Estimates from a network trained on simulations for known or invented materials (not first-principles results)

When the AlAs/In0.5Al0.3125Ga0.1875P interface (substrate: AlP(001)) is calculated with ML-HSE06+SOC (remark: this method failed a lab check), the valence band offset Ev(AlAs) − Ev(In0.5Al0.3125Ga0.1875P) is 0.12 eV. When In0.3125Ga0.6875As/AlAs0.5Sb0.5 on InP(001) is calculated with ML-HSE06+SOC (remark: this method failed a lab check), the valence band offset Ev(In0.3125Ga0.6875As) − Ev(AlAs0.5Sb0.5) is 0.12 eV. We ran ML-HSE06+SOC on In0.1875Al0.0625Ga0.75As/GaP on GaAs(001) (remark: this method failed a lab check) and found that its valence band offset Ev(In0.1875Al0.0625Ga0.75As) − Ev(GaP) is 0.33 eV. When the AlSb/GaSb0.8125As0.1875 interface (substrate: InP(001)) is calculated with ML-HSE06+SOC (remark: this method failed a lab check), the valence band offset Ev(AlSb) − Ev(GaAs0.1875Sb0.8125) is -0.30 eV. We ran ML-HSE06+SOC on the InP0.375As0.625/In0.75Ga0.25As0.875P0.125 interface (substrate: InP(001)) (remark: this method failed a lab check) and found that its valence band offset Ev(InAs0.625P0.375) − Ev(In0.75Ga0.25As0.875P0.125) is -0.05 eV. We ran ML-HSE06+SOC on the Zn0.5625Cd0.0625Mg0.375S0.125Te0.875/Al0.875In0.125Sb interface (substrate: GaAs(110)) (remark: this method failed a lab check) and found that its valence band offset Ev(Zn0.5625Cd0.0625Mg0.375S0.125Te0.875) − Ev(In0.125Al0.875Sb) is -0.93 eV. We ran ML-HSE06+SOC on the Al0.625In0.375As/GaSb0.3125As0.6875 interface (substrate: InAs(001)) (remark: this method failed a lab check) and found that its valence band offset Ev(In0.375Al0.625As) − Ev(GaAs0.6875Sb0.3125) is -0.57 eV. When the MgS0.4375Se0.375Te0.1875/In0.8125Al0.1875As0.75P0.25 interface (substrate: InP(001)) is calculated with ML-HSE06+SOC (remark: this method failed a lab check), the valence band offset Ev(MgS0.4375Se0.375Te0.1875) − Ev(In0.8125Al0.1875As0.75P0.25) is -1.20 eV. We ran ML-HSE06+SOC on the Ge0.25Si0.75/Ge0.28125Si0.71875 interface (substrate: Si(001)) (remark: this method failed a lab check) and found that its valence band offset Ev(Si0.75Ge0.25) − Ev(Si0.71875Ge0.28125) is -0.03 eV. We ran ML-HSE06+SOC on the InP0.25As0.75/InP0.3125As0.6875 interface (substrate: InP(001)) (remark: this method failed a lab check) and found that its valence band offset Ev(InAs0.75P0.25) − Ev(InAs0.6875P0.3125) is 0.03 eV. When the Ga0.875Al0.125Sb/Hg0.4375Cd0.1875Mg0.375Se interface (substrate: GaSb(001)) is calculated with ML-HSE06+SOC (remark: this method failed a lab check), the valence band offset Ev(Al0.125Ga0.875Sb) − Ev(Hg0.4375Cd0.1875Mg0.375Se) is 1.28 eV. When the Cd0.3125Zn0.6875Se/ZnSe0.875S0.125 interface (substrate: InP(001)) is calculated with ML-HSE06+SOC (remark: this method failed a lab check), the valence band offset Ev(Zn0.6875Cd0.3125Se) − Ev(ZnS0.125Se0.875) is -0.09 eV. When Al0.6875Ga0.3125P0.625Sb0.375/InAs on GaAs(001) is calculated with ML-HSE06+SOC (remark: this method failed a lab check), the valence band offset Ev(Al0.6875Ga0.3125P0.625Sb0.375) − Ev(InAs) is -0.29 eV. We ran ML-HSE06+SOC on the GaP0.25As0.75/In0.25Al0.375Ga0.375P interface (substrate: GaP(001)) (remark: this method failed a lab check) and found that its valence band offset Ev(GaAs0.75P0.25) − Ev(In0.25Al0.375Ga0.375P) is 0.66 eV. When the Sn0.0625Ge0.9375/AlSb0.625As0.375 interface (substrate: Hg0.5Zn0.5S(001)) is calculated with ML-HSE06+SOC (remark: this method failed a lab check), the valence band offset Ev(Ge0.9375Sn0.0625) − Ev(AlAs0.375Sb0.625) is 0.44 eV. When the AlSb/InSb0.125As0.875 interface (substrate: InP0.875Sb0.125(001)) is calculated with ML-HSE06+SOC (remark: this method failed a lab check), the valence band offset Ev(AlSb) − Ev(InAs0.875Sb0.125) is 0.11 eV. When the Zn0.875Mg0.125O/Mg0.375Cd0.25Zn0.375O interface (substrate: Al0.3125Ga0.6875N(0001)) is calculated with ML-HSE06+SOC (remark: this method failed a lab check), the valence band offset Ev(Mg0.125Zn0.875O) − Ev(Mg0.375Cd0.25Zn0.375O) is 0.19 eV. When In0.5625Al0.4375As/Hg0.25Cd0.75S0.9375Se0.0625 on GaP0.25Sb0.75(110) is calculated with ML-HSE06+SOC (remark: this method failed a lab check), the valence band offset Ev(In0.5625Al0.4375As) − Ev(Hg0.25Cd0.75S0.9375Se0.0625) is 0.89 eV. When the MgTe0.6875S0.3125/InSb0.0625As0.9375 interface (substrate: Zn0.5625Mg0.4375Te(001)) is calculated with ML-HSE06+SOC (remark: this method failed a lab check), the valence band offset Ev(MgS0.3125Te0.6875) − Ev(InAs0.9375Sb0.0625) is -0.94 eV. We ran ML-HSE06+SOC on In0.0625Al0.375Ga0.5625Sb/AlAs0.25Sb0.75 on InP(001) (remark: this method failed a lab check) and found that its valence band offset Ev(In0.0625Al0.375Ga0.5625Sb) − Ev(AlAs0.25Sb0.75) is 0.54 eV. When the Ga0.6875In0.3125P/Ga0.0625Al0.9375P interface (substrate: GaAs(001)) is calculated with ML-HSE06+SOC (remark: this method failed a lab check), the valence band offset Ev(In0.3125Ga0.6875P) − Ev(Al0.9375Ga0.0625P) is 0.44 eV. When the InP0.3125As0.6875/Cd0.8125Zn0.1875Se interface (substrate: In0.54Al0.46As(110)) is calculated with ML-HSE06+SOC (remark: this method failed a lab check), the valence band offset Ev(InAs0.6875P0.3125) − Ev(Zn0.1875Cd0.8125Se) is 0.76 eV. We ran ML-HSE06+SOC on the Mg0.8125Cd0.1875Se/In0.5Al0.125Ga0.375As interface (substrate: In0.5625Ga0.4375As(001)) (remark: this method failed a lab check) and found that its valence band offset Ev(Cd0.1875Mg0.8125Se) − Ev(In0.5Al0.125Ga0.375As) is -1.52 eV. We ran ML-HSE06+SOC on the Zn0.625Hg0.375S/Al0.75In0.25As interface (substrate: InP(001)) (remark: this method failed a lab check) and found that its valence band offset Ev(Hg0.375Zn0.625S) − Ev(In0.25Al0.75As) is -0.55 eV.